Rough figures, taken from calculations and perturbed at random

According to approximate HSE06, the (Al_Zr + V_O) complex in monoclinic zirconia has a charge-state transition level (0/1-) referenced to the VBM of 4.75 eV.